Estimates for ideal, clean interfaces

Within ML-r2SCAN+rVV10, trigonal TiSe2(0001) with a tetragonal WSi2(110) overlayer is found to have a work per unit area to separate the interface into two free surfaces of 1 J/m2.
cubic HoTl(111) with a cubic LuS(100) overlayer was studied in ML-r2SCAN+rVV10, where its work per unit area to separate the interface into two free surfaces equals 1.4 J/m2.
Within ML-r2SCAN+rVV10, cubic CaO(100) with a hexagonal Dy(10-10) overlayer (remark: this method failed a lab check: work of separation) is found to have a work per unit area to separate the interface into two free surfaces of 1 J/m2.
Re(0001) on ZnTiO3(10−14) (ilmenite structure) was studied in ML-r2SCAN+rVV10 (remark: this method failed a lab check: a work of adhesion's change between two substrates), where its reversible work per unit area to separate the interface into two free surfaces equals 1.7 J/m2.